Q: What does ML-r²SCAN+rVV10 with HSE06 band edges give for P42/mnm IrO2(110) on P63mc CdS(10-10) (remark: this method failed a lab check)?
A: The electron barrier height is 0.76 eV.

Task: estimate the ML-r²SCAN with HSE06's shift result for a-Si20.5Nb12.6Hf2.9O35.9N28.2 (remark: a learned potential made the glass; this method failed a lab check).
Answer: predicted Tauc band gap 3.32 eV

Task: estimate the ML-r²SCAN+rVV10 result for SrMg5P4 [P-3m1].
Answer: E_form -0.96 eV atom⁻¹

Task: estimate the ML-r²SCAN with HSE06's shift result for amorphous B63Ni25Al9Ca3 oxide (remark: a learned potential made the glass; this method failed a lab check).
Answer: predicted Tauc band gap 5.31 eV

Task: estimate the ML-HSE06 result for Ni on Sc's site in YSc2In3Se6 [C2/m] (remark: further charges may be stable).
Answer: trap level E_t − E_v (0/-) 0.00 eV

Q: What does ML-r²SCAN on a learned potential's paths give for V(O) migration in B3O3N [#176] (ion charge: -2, path: the easiest)?
A: The barrier height for migration is 1.56 eV.

Task: estimate the ML-PBEsol result for Mn2Co9IrPt4 [#8].
Answer: electron-phonon resistivity at 300 K 21.2 micro-ohm cm

Q: What does ML-r²SCAN+rVV10 with HSE06 band edges give for the BiOI(001)/PrOBr(001) interface (remark: 4f levels left out)?
A: The valence band offset E_v(film) − E_v(substrate) is 0.63 eV.

Task: estimate the ML-r²SCAN with HSE06 band edges result for a HfCo contact on Si(111) (remark: this method failed a lab check).
Answer: electron barrier height 0.37 eV

Q: What does ML-r²SCAN give for YbPtGaAl [#62]?
A: The average linear thermal expansion coefficient at 300 K is 12.2 ppm/°C.

Q: What does ML-r²SCAN+rVV10 give for TcP3(100) deposited on GaSb(110) (remark: this method failed a lab check)?
A: The separation work is 1.20 J m-2.

Q: What does ML-r²SCAN+rVV10 give for ZnSe(110) deposited on AlF3(11-20) (remark: this method failed a lab check)?
A: The separation work is 0.42 J m-2.

Task: estimate the ML-r²SCAN+rVV10 result for MoO3(100) deposited on BaZrO3(100) (remark: this method failed a lab check).
Answer: separation work 0.56 J m-2

Task: estimate the ML-r²SCAN result for the (110) surface of NaMgTaO4 [#62] (from the bulk band edges).
Answer: ionisation energy 7.07 eV

Q: What does ML-r²SCAN+U give for a neutral Ni vacancy in NiGa2O4 [P4/nnc] (Ni-rich)?
A: The energy of formation is 4.59 eV.

Task: estimate the ML-r²SCAN+rVV10 result for a neutral praseodymium-site vacancy in Y2Pr2H [#123] (Pr-rich limit).
Answer: energy of formation 1.86 eV

Q: What does ML-r²SCAN+rVV10 with HSE06 band edges give for P-1 Nb2Se9(010) on Pnma Ca3SiO(110)?
A: The valence band offset E_v(film) − E_v(substrate) is -1.00 eV.

Task: estimate the ML-r²SCAN result for (H3O)2KAlF6 [#205] (T = 300 K).
Answer: isotopically pure lattice thermal conductivity 1.60 W/m-K

Q: What does ML-r²SCAN with HSE06 band edges give for an aluminum substitutional on tin in tin(II) oxysulfate [#114] (at the allowed chemical potentials that minimize its formation energy) (remark: further charges may be stable)?
A: The defect formation energy E^f for a mid-gap Fermi level is 2.44 eV.

Task: estimate the ML-r²SCAN with HSE06 band edges result for a PdGa contact on 4H-SiC(000-1) (remark: this method failed a lab check).
Answer: electron barrier height 1.76 eV

Task: estimate the ML-r²SCAN result for the (010) surface of ZrNb5C6 [#12].
Answer: r2SCAN-calculated hydrogen adsorption energy ΔE_H -0.32 eV

Q: What does ML-HSE06 give for a-GaTe7S2 (remark: a learned potential made the glass)?
A: The predicted gap without tail states is 1.25 eV.

Q: What does ML-r²SCAN+U+rVV10 give for the (100) surface of AgAs2O6 [#2]?
A: The surface energy is 0.54 J m-2.

Q: What does ML-r²SCAN with HSE06's shift give for a-Sr-Ti-Al-O (cation ratio Sr:Ti:Al = 67:18:15) (remark: a learned potential made the glass; this method failed a lab check)?
A: The predicted Tauc band gap is 4.62 eV.

Q: What does ML-r²SCAN+rVV10 give for SrIn2AsP [#11]?
A: The effective mass (holes) is 0.36 m_0.

Q: What does ML-r²SCAN give for ErTiSi5Ge3 [#62]?
A: The bulk modulus K is 102 GPa.

Q: What does ML-r²SCAN give for PdGeO4 [#10]?
A: The modulus of rigidity is 114 GPa.

Task: estimate the ML-r²SCAN result for Y6In3Mo2Au6 [#44].
Answer: ħω_p 2.28 eV

Q: What does ML-r²SCAN with HSE06 band edges give for an aluminum substitutional on zirconium in PZT 50/50 [#99] (at the allowed chemical potentials that minimize its formation energy) (remark: further charges may be stable)?
A: The defect formation energy E^f for a mid-gap Fermi level is 0.15 eV.

Task: estimate the ML-r²SCAN result for BiAl3Te6 [#63].
Answer: r2SCAN-calculated ε_inf 8.6

Task: estimate the ML-r²SCAN result for Ta6VZn12Ag3 [#216].
Answer: predicted E_g 0.00 eV

Q: What does ML-r²SCAN+rVV10 with HSE06 band edges give for monolayer MoSi2N4 on Ni(110) (remark: this method failed a lab check)?
A: The electron barrier height is 0.00 eV.